Surrogate-model predictions for materials that may not exist (not calculations)

VFeAs2(010) surface in P21/m by ML-DFT (r2SCAN) => vacuum work function 4.8 eV
La5PdIn4(101) surface in P4/mmm by ML-DFT (r2SCAN) => vacuum work function 3.1 eV